ML-r²SCAN+rVV10 predicts that a-B-H (20 at.% H, balance B, 2.080 g/cm3) (remark: a learned potential made the glass) has a formation energy relative to the pure elements of 0.2 eV/atom. ML-r²SCAN+rVV10 predicts that MnZrSe3 (space group P21/m) (at 300 K) has a κL (isotopically pure) of 2.0 W/m·K. ML-DFT-r2SCAN gives InW₃Zr₈ (space group P422, no. 89) an estimated band gap of 0.0 eV. ML-r²SCAN+rVV10 predicts that a bilayer of Ta₂MoS₆ (remark: this method failed a lab check) has an energy per unit area required to separate the layers of 0.37 J m-2. ML-r²SCAN+rVV10 gives KScSe₃Si (space group P2₁/m, no. 11) an average electron effective mass of 0.5 m₀. ML-r²SCAN+rVV10 gives amorphous Si59Nb25Zr10Ni6 oxide (remark: a learned potential made the glass) a density of 3.1 g/cm³. ML-DFT-r2SCAN predicts that Cs₂SbTl (space group Fm3̄m, no. 225) (evaluated at temperature T = 300 K) has a κL (isotopically pure) of 0.4 W/m·K. ML-BEEF-vdW, on RPBE's structures predicts that a RhYZr₂(103) slab (space group Immm, no. 71) has a BEEF-vdW sulfur adsorption energy E_ads of -3.6 eV. ML-r²SCAN+U gives CuMnO3 (space group P-6) a hole effective mass mh* of 4 m₀. ML-HSE06+SOC predicts that the AlAs₁₋ₓPₓ (x = 0.625)/InₓGa₁₋ₓAs (x = 0.75) interface, pseudomorphic on In₀.₁₈₇₅Al₀.₈₁₂₅As(001) (remark: this method failed a lab check) has a hole barrier from the first layer into the second layer of -0.8 eV. ML-r²SCAN+rVV10 predicts that AsGeK (space group P3̄m1, no. 164) has a ΔHf of -0.4 eV/atom. ML-r²SCAN with HSE06's shift gives a-Ge₁₄Se₄₇Sn₃₉ (remark: a learned potential made the glass; this method failed a lab check) an estimated optical band gap Eg from the Tauc plot of 0.7 eV.